Estimates for ideal, clean interfaces

[ML-predicted r²SCAN+rVV10] molybdenum mononitride (10−10)–lead (111) interface (remark: this method has passed no lab check, and failed one on pairs that react): reversible work per unit area to separate the interface into two free surfaces = 0.98 J m-2
[ML-predicted r²SCAN+rVV10] sodium chloride (110)–silver (001) interface (remark: this method failed a lab check: a work of adhesion's change between two substrates): reversible work per unit area to separate the interface into two free surfaces = 0.5 J m-2
[ML-predicted r²SCAN+rVV10] cesium tellurium bromide (100) covered by LuRh2 (100) (remark: this method failed a lab check: work of separation): work per unit area to separate the interface into two free surfaces = 0.62 J m-2
[ML-predicted r²SCAN+rVV10] indium arsenide (100) covered by hexagonal niobium nitride (10-12) (remark: this method failed a lab check: work of separation): work per unit area to separate the interface into two free surfaces = 3.14 J m-2
[ML-predicted r²SCAN+rVV10] strontium manganite (110) covered by trigonal silicon nitride (10-10): work per unit area to separate the interface into two free surfaces = 3.15 J m-2
[ML-predicted r²SCAN+rVV10] Nb4N5 (100) covered by hafnium diboride (0001): work per unit area to separate the interface into two free surfaces = 4.34 J m-2
[ML-predicted r²SCAN+rVV10] Pm-3m HoRh(100) on I41/amd Mo2N(001): work per unit area to separate the interface into two free surfaces = 3.62 J m-2
[ML-predicted r²SCAN+rVV10] Ta5N6 (0001) covered by TbHg (110): work per unit area to separate the interface into two free surfaces = 2.75 J m-2
[ML-predicted r²SCAN+rVV10] C2/m Pt3Si(10-1) on R-3m NaInS2(10-14) (remark: this method failed a lab check: work of separation): work per unit area to separate the interface into two free surfaces = 1.02 J m-2
[ML-predicted r²SCAN+rVV10] Pa-3 PtP2(100) on R-3m SrCN2(01-12): work per unit area to separate the interface into two free surfaces = 0.7 J m-2
[ML-predicted r²SCAN+rVV10] MgB-terminated magnesium diboride (10−14)–ruthenium (0001) interface (remark: this method has passed no lab check, and failed one on pairs that react): reversible work per unit area to separate the interface into two free surfaces = 3.57 J m-2
[ML-predicted r²SCAN+rVV10] P6/mmm NbB2(0001) on Pnma BaCO3(100) (remark: this method failed a lab check: work of separation): work per unit area to separate the interface into two free surfaces = 1.34 J m-2
[ML-predicted r²SCAN+rVV10] thallium antimony telluride (11-20) covered by thallium bismuth sulfide (0001): work per unit area to separate the interface into two free surfaces = 0.27 J m-2
[ML-predicted r²SCAN+rVV10] Nb2Se (001) covered by nickel (100): work per unit area to separate the interface into two free surfaces = 2.54 J m-2
[ML-predicted r²SCAN+rVV10] cubic cadmium selenide (100) covered by Cu2ZnGeTe4 (100): work per unit area to separate the interface into two free surfaces = 1.55 J m-2
[ML-predicted r²SCAN+rVV10] Co-terminated cobalt monosilicide (111)–ruthenium aluminide (110) interface (remark: this method has passed no lab check, and failed one on pairs that react): reversible work per unit area to separate the interface into two free surfaces = 3.78 J m-2